crystal	symmetry	method	estimated band gap [eV]
SiAu2GeSe2S2	C2/c	ML-r2SCAN+rVV10	1.50
tetragonal Ag4 Co1 Cu1	P4/mmm	ML-r2SCAN	0.00